ML-r²SCAN gives WPtTi2 (space group P4/mmm) a states at Fermi level with spin-orbit coupling of 0.610 per eV per atom. ML-r²SCAN gives HfCu4Mg (space group #216) a states at Fermi level with spin-orbit coupling of 0.252 per eV per atom. ML-r²SCAN predicts that La3Sr7Cu2 (space group #166) has a states at Fermi level with spin-orbit coupling of 0.84 per eV per atom. ML-r2SCAN+rVV10 predicts that AgSc2Te4 (space group #82) has a states at Fermi level with spin-orbit coupling of 0.454 per eV per atom. ML-r²SCAN predicts that LaNiAuFe2 (space group P4/nmm) has a states at Fermi level with spin-orbit coupling of 0.69 per eV per atom. ML-r²SCAN gives SrY2B6Pd3 (space group P4/mmm) a states at Fermi level with spin-orbit coupling of 0.374 per eV per atom. ML-r²SCAN gives YAg3Te6Rh4 (space group #166) a states at Fermi level with spin-orbit coupling of 0.387 per eV per atom. ML-r²SCAN predicts that Hf4Zr2ScPt (space group #63) has a states at Fermi level with spin-orbit coupling of 0.88 per eV per atom. ML-r²SCAN gives Pt10As3Te17 (space group P1) a states at Fermi level with spin-orbit coupling of 0.309 per eV per atom. ML-r²SCAN predicts that Y3Al2Ge2Pt2 (space group #12) has a states at Fermi level with spin-orbit coupling of 0.338 per eV per atom. ML-r²SCAN gives Ba7PdAu3 (space group #8) a states at Fermi level with spin-orbit coupling of 0.71 per eV per atom. ML-r²SCAN gives AlZnFe2Cu2Ir2 (space group #156) a states at Fermi level with spin-orbit coupling of 0.410 per eV per atom.